Surrogate-model predictions

P4/mbm Ta3B2(100) on Pm-3m Ca3SnO(110); estimated r²SCAN+rVV10 (remark: this method failed a lab check: work of separation); interfacial work of separation: 1.8 J m⁻²
I4/mcm Mo2B(101) on Fm-3m Cu(100); estimated r²SCAN+rVV10; interfacial work of separation: 3.6 J m⁻²
Pnnm Pd2B (010)/P63/mmc Nb2GaC (0001) junction; estimated r²SCAN+rVV10; interfacial work of separation: 4.4 J m⁻²
I4/mmm ZrAl3(001) on R-3m RbLuSe2(10-11); estimated r²SCAN+rVV10 (remark: this method failed a lab check: work of separation); interfacial work of separation: 0.4 J m⁻²
Pnma YF3 (101)/R-3m Bi2Te3 (0001) junction; estimated r²SCAN+rVV10; interfacial work of separation: 0.2 J m⁻²
I4/mmm Pa (110)/P-4m2 AlInAs2 (112) [zincblende (110)] junction; estimated r²SCAN+rVV10 (remark: this method failed a lab check: work of separation); interfacial work of separation: 2.1 J m⁻²
Fd-3m YIr2 (100)/Pm-3m TbHg (100) junction; estimated r²SCAN+rVV10; interfacial work of separation: 4.1 J m⁻²
Pnnm CuSe2 (101)/Pm-3m TmTl (110) junction; estimated r²SCAN+rVV10; interfacial work of separation: 2.2 J m⁻²
Pm-3m TiTc (100)/F-43m InAs (100) junction; estimated r²SCAN+rVV10 (remark: this method failed a lab check: work of separation); interfacial work of separation: 3.6 J m⁻²
Ru(0001) on Sb2O3(100) (valentinite structure); estimated r²SCAN+rVV10 (remark: this method failed a lab check: a work of adhesion's change between two substrates); interfacial work of separation: 0.8 J m⁻²
Pm-3m HoTl (100)/F-43m LiAlSi (100) junction; estimated r²SCAN+rVV10 (remark: this method failed a lab check: work of separation); interfacial work of separation: 2.6 J m⁻²
I-42d CdSiAs2 (101)/Pm-3m BaZrO3 (100) junction; estimated r²SCAN+rVV10; interfacial work of separation: 0.5 J m⁻²